Output of a DFT surrogate for real and hypothetical materials (not calculations)

We ran ML-r2SCAN meta-GGA on TaAl3 on InGaP2(001) and found that its interface energy E_int is 0.91 J/m2. When a WB2 contact on β-Ga2O3 (100) is calculated with ML-r2SCAN meta-GGA, the interface energy E_int is 1.88 J/m2. We ran ML-r2SCAN meta-GGA on TiAl on N-terminated diamond(110) and found that its interface energy E_int is 3.93 J/m2. We ran ML-r2SCAN meta-GGA on a Hf2Ni contact on CdTe (110) and found that its interface energy E_int is 0.39 J/m2. When a CoSn2 contact on Cd2SeTe (110) is calculated with ML-r2SCAN meta-GGA, the interface energy E_int is 0.51 J/m2. We ran ML-r2SCAN meta-GGA on an Os contact on 4H-SiC (0001) and found that its interface energy E_int is 1.93 J/m2. We ran ML-r2SCAN meta-GGA on a PdSn4 contact on Si (111) and found that its interface energy E_int is 0.57 J/m2. We ran ML-r2SCAN meta-GGA on a TiNi2Ga contact on Si (100), with interfacial In and found that its interface energy E_int is 0.62 J/m2. We ran ML-r2SCAN meta-GGA on BeCu on AlAs(001) and found that its interface energy E_int is 1.45 J/m2. We ran ML-r2SCAN meta-GGA on NbSn2 on 6H-SiC(0001) and found that its interface energy E_int is 1.80 J/m2. When a CrSi contact on AlN (0001) is calculated with ML-r2SCAN meta-GGA, the interface energy E_int is 2.58 J/m2. We ran ML-r2SCAN meta-GGA on a CoSi2 contact on β-Ga2O3 (100) and found that its interface energy E_int is 0.97 J/m2. We ran ML-r2SCAN meta-GGA on a Ga contact on ZnO (10-10) and found that its interface energy E_int is 0.52 J/m2. When a Pb contact on AlSb (001) is calculated with ML-r2SCAN meta-GGA, the interface energy E_int is 0.48 J/m2. When Zr2Cu on AlAs(001) is calculated with ML-r2SCAN meta-GGA, the interface energy E_int is -0.20 J/m2. When a TaPt2 contact on Ge (111) is calculated with ML-r2SCAN meta-GGA, the interface energy E_int is 0.76 J/m2. When HfPt3 on Cd2SeTe(110) is calculated with ML-r2SCAN meta-GGA, the interface energy E_int is 1.22 J/m2. We ran ML-r2SCAN meta-GGA on Hf5Ga3 on Si(001), with segregated B and found that its interface energy E_int is 0.28 J/m2. We ran ML-r2SCAN meta-GGA on a SnP3 contact on BAs (110) and found that its interface energy E_int is 0.98 J/m2. We ran ML-r2SCAN meta-GGA on a ScPt contact on CdSe (10-10) and found that its interface energy E_int is -0.32 J/m2. We ran ML-r2SCAN meta-GGA on a Ta5B6 contact on 3C-SiC (100) and found that its interface energy E_int is 2.11 J/m2. When a VAu2 contact on CdSe (10-10) is calculated with ML-r2SCAN meta-GGA, the interface energy E_int is 0.65 J/m2. We ran ML-r2SCAN meta-GGA on V3Ir on Ga2AsSb(110) and found that its interface energy E_int is 1.18 J/m2. When Mo on 6H-SiC(000-1) is calculated with ML-r2SCAN meta-GGA, the interface energy E_int is 1.83 J/m2. When a La2Sn5 contact on 4H-SiC (000-1) is calculated with ML-r2SCAN meta-GGA, the interface energy E_int is 1.51 J/m2. When a C49-TiSi2 contact on InAs (100) is calculated with ML-r2SCAN meta-GGA, the interface energy E_int is 0.71 J/m2. When a ZrBi contact on AlGaSb2 (001) is calculated with ML-r2SCAN meta-GGA, the interface energy E_int is 0.36 J/m2. When a Lu3Si5 contact on BeTe (001) is calculated with ML-r2SCAN meta-GGA, the interface energy E_int is 0.07 J/m2. When a TiN contact on c-BN (001) is calculated with ML-r2SCAN meta-GGA, the interface energy E_int is 3.54 J/m2. When Ta2Ni on Si(110), with segregated La is calculated with ML-r2SCAN meta-GGA, the interface energy E_int is 0.05 J/m2. We ran ML-r2SCAN meta-GGA on Pt3Sn on AlGaSb2(001) and found that its interface energy E_int is -0.56 J/m2. When a TiZn2 contact on AlN (000-1) is calculated with ML-r2SCAN meta-GGA, the interface energy E_int is 1.62 J/m2.